Estimates, from a fitted model

For each compound: ML-estimated zero-frequency dielectric constant; ML-estimated melting point [kelvins]; ML-estimated bulk modulus K [gigapascals]; ML-estimated band gap energy [eV]
Sr2Si2NiO7 = 8.4 2000 110 5.0
Sr2NdNbO6 = 30.7 2500 130 3.9
ErAlIr2S7 = 13.6 1500 100 1.5
NdMn2TaO6 = 25.1 2000 150 2.7
BaTa4O11 (P6322) = 40.6 1900 170 4.3
KErNb2O7 = 39.2 1700 100 3.7
Ba2ZnZr2O7 (P-421m) = 24.0 2000 130 4.7
Bi2O30Rb8W7Zn2 = 15.8 1200 54 3.4
Ru0.26S0.74O2 = 6.3 590 20 2.1
K0.96Na0.04ClO3 = 5.1 550 19 8.0
Ba2Mn2O12W2Zn (R-3) = 20.6 1600 120 2.4
AgRh(TeO4)2 = 10.7 1200 130 1.9
K4BeW3O12 = 8.9 1100 38 4.3
Gd0.9Nd0.1ZnS2.968 = 16.3 1500 71 2.4
Cs2NaBr3 = 6.9 820 15 6.6
SrZn3Ti4O12 = 148 1700 190 3.1